Estimated by a model fitted to DFT

When Sb<sub>2</sub>Se<sub>3</sub>(100) covered by tetragonal YSi<sub>2</sub>(001) is calculated with estimated r2SCAN+rVV10 (remark: this method failed a lab check: work of separation), the work of separation is 0.52 J/m².

When P41212 SiO2(001) on P42/nmc HfO2(100) is calculated with estimated r2SCAN+rVV10, the work of separation is 2.92 J/m².

We ran estimated r2SCAN+rVV10 on InAs(110) covered by ZnSnAs<sub>2</sub>(101) and found that its work of separation is 0.83 J/m².

We ran estimated r2SCAN+rVV10 on P-6m2 MoC(11-20) on I4/mmm WSi2(101) and found that its work of separation is 3.4 J/m².